Surrogate-model predictions

ML-estimated r2SCAN+rVV10 predicts that I4/mmm Pt2Si(100) on Fdd2 Ba3P4(110) (remark: this method failed a lab check: work of separation) has a work of separation of 1.7 J m-2. ML-estimated r2SCAN+rVV10 predicts that Hf-terminated orthorhombic perovskite-structured strontium hafnate (101) covered by chromium(110) (remark: this method failed a lab check: a work of adhesion's change between two substrates) has a work of separation of 1.93 J m-2.